Neural-network predictions (not first-principles results):

formula; symmetry; case; functional; remark; result
ZnSrOS; P63mc; -; ML-r2SCAN+rVV10; -; shear modulus 35 GPa
ZnSe/Cd0.25Mg0.75S0.75Se0.25 on ZnSe(001); -; -; ML-HSE06 + SOC; this method failed a lab check; hole barrier from the first layer into the second 1.0 eV
BeCu on a Ge(100) substrate; -; -; ML-r2SCAN with HSE06 band edges; this method failed a lab check; electron barrier 0.6 eV
Al2CaSe4; P4/nbm; point defect Be_Al; ML-HSE06; further charges may be stable; transition level above valence band (0/-1) 0.5 eV
PbGa2I6; R3; -; ML-HSE06; -; electronic permittivity 4.8
Fm-3m BaSe(100) on C2/m Lu2Si2O7(010); -; -; ML-r2SCAN+rVV10; this method failed a lab check; work of separation 1.0 J/m²
SiO2/HfO2 (amorphous, oxide dipole layer with Eu/Pr = 50/50); -; -; ML-r2SCAN; "a learned potential made the glass; this method failed a lab check; the HfO2 is largely crystalline"; threshold shift -0.53 V
rhombohedral CaPdF6(11-20)/PbFCl-type BaHBr(001) heterostructure; -; -; ML-r2SCAN+rVV10 with HSE06 band edges; -; valence offset (film less substrate) -3.3 eV
Y2O2S; P-3m1; point defect I_S, under the most favorable growth conditions for the defect; ML-r2SCAN with HSE06 band edges; further charges may be stable; formation energy with Fermi level in mid gap 0.4 eV
Co(0001)/NaTaO3(001) stack; -; -; ML-r2SCAN+rVV10 with HSE06 band edges; -; electron barrier 0.3 eV
MgSiO3; R-3; N on O's site, in the growth that favours it most; ML-r2SCAN with HSE06 band edges; further charges may be stable; formation energy with Fermi level in mid gap 2.0 eV
single-layer BiOCl on an Os(0001) electrode; -; -; ML-r2SCAN+rVV10; -; unrelaxed work of separation 0.5 J/m²